Estimates, from a fitted model

Columns: ML-estimated band gap [eV]; ML-estimated θ_D [K]; ML-estimated hardness [GPa]
Er2Mn2S5 (space group Pna2_1, #33): 1.98 280 3.0
Rb3TaBr8O24: 4.36 210 1.6
Zn0.83Hg0.17O: 2.31 331 3.8
Cs19Hg7H19C4Se19O4: 2.25 117 0.8
SrRb2GeS4: 3.65 208 1.5
Rb2TeF6: 5.00 190 1.1
MgSr0.1Fe0.9O3: 0.96 654 11
In1.5Sb0.5O3: 3.12 361 6.3
Cd3AsSe4I: 2.14 164 1.3
ZnBe2Te3: 2.76 287 2.9
LiTa0.25Nb0.75Tm0.0076O3: 3.88 512 7.3
Hf0.99Sn0.01W2O8: 4.09 313 5.3
Fe0.8Ni0.2Br2: 3.62 157 1.2
Li3.97Na0.03WO5: 4.11 490 4.7
Ca0.56Fe0.44O (space group Fm-3m, #225): 1.93 460 5.9
AgCo0.95Zn0.05O2.058: 1.50 360 6.8
NaAgZrSe3: 1.31 193 1.3
BeGa4Sb4S: 1.05 291 4.6
Ga0.95B0.05N (space group P63mc): 3.42 640 17
GeHgSe4Zn: 1.65 203 2.0
CsNdS2O6: 5.59 264 2.9
LiBr0.11I0.89: 5.83 201 0.31
InAg1.75Sb5.72Y0.03Se11: 0.94 173 1.0
K2SiTe4: 1.55 138 1.1